Surrogate-model predictions for materials that may not exist (not calculations).

fcc Co, dilute Ag solute by ML-DFT-r2SCAN => solution energy relative to the elemental solute 1.72 eV
La2Sc4Ag9Rh9 (P4/mmm) by ML-DFT-r2SCAN => formation enthalpy -0.47 eV atom⁻¹
Au2In5LaPd11Sn (Pm) by ML-DFT-r2SCAN => Drude plasma energy ħΩ_p 4.01 eV
ScPdIn2 intermetallic (P4/nmm) by ML-DFT-r2SCAN => Drude plasma energy ħΩ_p 4.61 eV
CaNb2O(P4O13)(P2O7) (C2/m), (110) surface, from the bulk band edges by ML-DFT-HSE06 => ionization potential (IP) 10.61 eV
Ba8In8O19 (barium indium oxide) (Cm), O vacancy by ML-DD-RSH-CAM (remark: further charges may be stable) => ε(0/+) − Ev 1.57 eV
RbInSb (rubidium indium antimonide) (P-3m1) by ML-r²SCAN+rVV10 => formation enthalpy -0.42 eV atom⁻¹
BaEr2Te4 (barium erbium telluride) (Pnma) by ML-DFT-HSE06 (remark: 4f levels left out) => estimated electronic band gap 1.36 eV